triclinic Li₅Cu₃Si₃ZrO₁₂ (#2) by ML-r²SCAN+U, of the electrons alone, at long wavelengths -> RI 1.83
monoclinic Co₂Mn₃V₃O₁₂ (#15) by ML-HSE06 -> RI 2.27
orthorhombic CsCr₃(PO₄)₃ (#74) by ML-HSE06 -> RI 1.75
Y2ScTbO6 (P21/c) by ML-HSE06 -> RI 1.99
Ca2TiGe8O20 (I422) by ML-HSE06 -> RI 1.80
orthorhombic Gd₂BiIrO₈ (#65) by ML-HSE06 -> RI 2.36
orthorhombic KNaLa₂Ag(BO₃)₃ (#46) by ML-r²SCANh, of the electrons alone, at long wavelengths -> RI 1.77
MnInO3 (P63cm) by ML-HSE06, on the structure from r²SCAN, of the electrons alone, at long wavelengths -> RI 2.20
monoclinic La₂Sn₄O₁₁ (#15) by ML-r²SCAN and HSE06 -> RI 1.93
monoclinic Mn(SeO₄)₂ (#12) by ML-r²SCAN+rVV10 and HSE06 -> RI 1.89
monoclinic Zn₂Ge₃O₈ (#12) by ML-r²SCAN0, of the electrons alone, at long wavelengths -> RI 1.85
Cs2Ba12Mn7O23 (P1) by ML-HSE06 -> RI 2.04
triclinic MnZn₃Cr₂Ag₂S₈ (#2) by ML-HSE06 -> RI 2.56
Ba2CoBi2O8(OH) (P21/m) by ML-HSE06 -> RI 2.10
Ti3GeO8 (C222) by ML-r2SCAN -> RI 2.31
monoclinic Dy(H₂PO₂)₃ (#12) by ML-HSE06 -> RI 1.608